According to ML-DFT-r2SCAN, BaLa4V (P4/mmm) has a modulus of elasticity in shear of 13 GPa. At the ML-r2SCAN+rVV10 level, Ca16Nd7TmGe8P8 (#4) shows a modulus of elasticity in shear of 37 GPa.